Estimates, from a fitted model

For each compound: ML-estimated fundamental band gap [eV]; ML-estimated coefficient of thermal conductivity [W/(m K)]; ML-estimated mean atomic volume [Å³/atom]; ML-estimated melting point [K]
BaAl2Se4 [Cccm]: 4.20 1.46 28 1500
EuCd2Sb1.92P0.08: 0.50 1.82 29 1100
SrZn1.25Mg0.75Sb2: 0.42 1.95 28 1300
AgGa5S8 [Fd-3m]: 2.54 2.41 21 1300
Sr2AlVO6: 2.38 5.2 11.2 2000
Ba2MgNbO6: 3.69 3.62 13.5 2300
TiHI: 1.68 3.13 19.0 1100
ZnIn2S3.6Te0.4: 2.43 2.32 25 1300
EuCuNO [Pmc2_1]: 1.20 5.01 13.6 1500
Ba1.724H2.447Br0.1Cl0.9: 3.22 1.78 21 1100
LiFeSe2O8: 2.41 3.15 12.6 860
Cs3Bi0.16Sb1.84Br9: 2.48 0.289 38 940
S2TlYb: 1.73 1.36 25 1400
BaNa2Sb2O7: 3.37 2.38 13.6 1500
BaLaCsTe2Se0.2S0.8: 2.51 0.77 39 1500
Mn0.05Cu1.87O0.9F0.18: 2.46 2.27 12.8 1300